At the ML-HSE06 level, Tm3Cu3Sb4 [I-43d] (remark: 4f levels left out) shows a predicted energy band gap of 0.66 eV.
According to ML-HSE06, AlSi2S [Pbca] has a predicted energy band gap of 1.51 eV.
According to ML-HSE06, Sc2PuI6 [C2/m] has a predicted energy band gap of 0.45 eV.
According to ML-HSE06, AgCuZnSiSe4 [I-4] has a predicted energy band gap of 1.60 eV.